Rough figures, taken from calculations and perturbed at random.

Result for O as an interstitial at the interface of Ge on Si0.25Ge0.75(001) (1.59×10¹⁴ per cm²) (remark: the alloy is an ordered stand-in), approximate DFT-HSE06 level, interface segregation energy with respect to a bulk-like site in Si0.25Ge0.75: about 0.10 eV.
In approximate DFT-HSE06, the interface segregation energy with respect to a bulk-like site in GaAs associated with the GaAs/Ge(001) interface containing F interstitials (1.55×10¹⁴ cm⁻²) is -0.3 eV.
Going by approximate DFT-HSE06, the interface segregation energy with respect to a bulk-like site in InP for F as an interstitial at the interface of In0.5Ga0.5As on InP(001) (1.43×10¹⁴ per cm²) should be about -0.22 eV.
Our approximate DFT-HSE06 estimate of the interface segregation energy with respect to a bulk-like site in GaAs for selenium sitting on arsenic or phosphorus sites where the In0.5Ga0.5P layer meets the underlying GaAs(001) (1.56×10¹⁴ cm⁻²) is -0.07 eV.
For phosphorus substituted for antimony at the interface of InAs grown on GaSb(001) (1.33×10¹⁴ cm⁻²), the interface segregation energy with respect to a bulk-like site in GaSb at the approximate DFT-r2SCAN level of theory is -0.14 eV.
The approximate DFT-r2SCAN functional places the interface segregation energy with respect to a bulk-like site in AlAs for indium sitting on aluminum or gallium sites where the AlAs layer meets the underlying GaAs(001) (0.78×10¹⁴ cm⁻²) at 0.0 eV.
We consider P in place of As at the interface of Al0.5Ga0.5As on GaAs(001) (1.56×10¹⁴ per cm²), for which the approximate DFT-HSE06 interface segregation energy with respect to a bulk-like site in GaAs is -0.11 eV.
Density functional theory with approximate DFT-HSE06 puts the interface segregation energy with respect to a bulk-like site in Si0.5Ge0.5 for Si0.5Ge0.5 on Ge(001) with a substitutional Te impurity (Ge or Si site) at the interface (1.55×10¹⁴ cm⁻²) (remark: the alloy is an ordered stand-in) at about 0.06 eV.
Approximate DFT-HSE06 puts the interface segregation energy with respect to a bulk-like site in In0.5Ga0.5P for oxygen sitting on arsenic or phosphorus sites where the In0.5Ga0.5P layer meets the underlying GaAs(001) (1.56×10¹⁴ cm⁻²) at about -0.03 eV.
The ΔE_seg (bulk Si → interface) obtained with approximate DFT-r2SCAN for selenium substituted for germanium or silicon at the interface of Si0.5Ge0.5 grown on Si(111) (0.65×10¹⁴ cm⁻²) (remark: the alloy is an ordered stand-in) is about 0.03 eV.
Within the approximate DFT-HSE06 approximation, the interface segregation energy with respect to a bulk-like site in AlN for Zn in place of Al or Ga at the interface of AlN on GaN(0001) (2.85×10¹⁴ per cm²) takes the value -0.17 eV.
The approximate DFT-HSE06 prediction for the ΔE_seg (bulk Si → interface) of aluminum substituted for germanium or silicon at the interface of Si0.75Ge0.25 grown on Si(110) (1.19×10¹⁴ cm⁻²) (remark: the alloy is an ordered stand-in) is about -0.06 eV.
Here the ΔE_seg (bulk Si → interface) for Cl as an interstitial at the interface of Si0.75Ge0.25 on Si(001) (0.84×10¹⁴ per cm²) (remark: the alloy is an ordered stand-in) is given by approximate DFT-r2SCAN as about -0.06 eV.
Approximate DFT-r2SCAN | a substitutional Be impurity (Ge or Si site) at the Ge-on-Si(111) interface (1.95×10¹⁴ cm⁻²) | ΔE_seg (bulk Si → interface) | -1.2 eV
If you need the interface segregation energy with respect to a bulk-like site in GaAs for nitrogen sitting on arsenic or phosphorus sites where the In0.5Ga0.5P layer meets the underlying GaAs(001) (1.56×10¹⁴ cm⁻²), approximate DFT-HSE06 gives about -0.23 eV.
The approximate DFT-r2SCAN number for the interface segregation energy with respect to a bulk-like site in Al0.25Ga0.75As of nitrogen substituted for arsenic at the interface of Al0.25Ga0.75As grown on GaAs(001) (1.56×10¹⁴ cm⁻²) is about -0.06 eV.
For the interface segregation energy with respect to a bulk-like site in Si0.75Ge0.25 for boron substituted for germanium or silicon at the interface of Si0.75Ge0.25 grown on Si(110) (0.6×10¹⁴ cm⁻²) (remark: the alloy is an ordered stand-in), the approximate DFT-r2SCAN value is 0.00 eV.
